Estimates for ideal, clean interfaces

ML-r2SCAN+rVV10 gives I4/mmm NbGa3(112) on P42/mnm MgF2(100) (remark: this method failed a lab check: work of separation) an ideal work of separation of 0.38 J/m².
ML-r2SCAN+rVV10 predicts that tetragonal molybdenum dioxide (101) on a rhenium (0001) substrate has an ideal work of separation of 3.04 J/m².
ML-r2SCAN+rVV10 predicts that Pm-3m LuMg(100) on Pnma Co2Si(001) has an ideal work of separation of 4.32 J/m².
ML-r2SCAN+rVV10 predicts that P21/m TaSe3(001) on Pm-3n V3Sb(110) has an ideal work of separation of 3.26 J/m².
ML-r2SCAN+rVV10 predicts that Pnma FeB(001) on C2/m TaAs2(20-1) has an ideal work of separation of 2.57 J/m².
ML-r2SCAN+rVV10 predicts that trigonal silica (10-10) on a CuBS2 (101) substrate has an ideal work of separation of 1.86 J/m².
ML-r2SCAN+rVV10 gives P42/mnm V8N(110) on P6/mmm TaB2(10-12) an ideal work of separation of 6.2 J/m².
ML-r2SCAN+rVV10 gives VTc (110) on a ditungsten carbide (010) substrate an ideal work of separation of 5.36 J/m².
ML-r2SCAN+rVV10 gives titanium (10-10) on a niobium (110) substrate an ideal work of separation of 4.24 J/m².
ML-r2SCAN+rVV10 predicts that aluminum phosphate (10-10) on a niobium pentoxide (100) substrate has an ideal work of separation of 1.13 J/m².
ML-r2SCAN+rVV10 gives Ag(001) on TaN(001) (rock salt structure) (remark: this method has passed no lab check, and failed one on pairs that react) an ideal work of separation of 1.75 J/m².
ML-r2SCAN+rVV10 gives silicon ditelluride (0001) on a niobium (100) substrate an ideal work of separation of 3.31 J/m².